Estimates, from a fitted model

compound | ML-estimated total thermal conductivity [W/(m K)]
RbAgCl2: 0.57
praseodymium tantalum oxide PrTaO4: 2.54
holmium oxide HoO: 25.2
thallium iron oxide TlFeO2: 3.50
BaSeS3: 0.91
Al2FeS4: 2.80
LaSb12Ir4: 3.13
magnesium zinc selenide Mg0.12Zn0.88Se: 4.88
La2SnSe5: 0.91
cadmium silicide Cd2Si: 7.4
Ce4CoTe8O17: 1.48
SiOS: 6.9
Pr5As2O10Cl: 1.51
Bi4Al2O9: 1.85
Sb4S5: 1.18
BaLa4Al2Hg2Se12: 0.447
KDy(WO4)2: 2.89
NdI3O9: 1.14
Te0.98Mo0.02O2: 2.21
Pb0.85Sn0.15S: 0.79
Y2SeO2: 8.2
Zn0.2425Mg0.005Fe0.02Mn0.7275CO3 [R-3c, no. 167]: 3.55
Ga2Cd5Se8: 2.35
Ca6Se5S [C2/m, no. 12]: 6.2